Calculated results with some random noise added

At the approximate hybrid DFT (HSE06) level, Mg on Al's site next to a vacancy of O in α-Al2O3 (space group R-3c) shows a trap level E_t − E_v (0/-) of 4.72 eV.